InGa2AlO6 in Pbcn by ML-r2SCAN0 (remark: without LO-TO splitting) → highest zone-center phonon frequency 851 cm-1
LiRbS₅U₂ in I4/mcm by ML-DFT-r2SCAN (remark: without LO-TO splitting) → highest zone-center phonon frequency 417 cm-1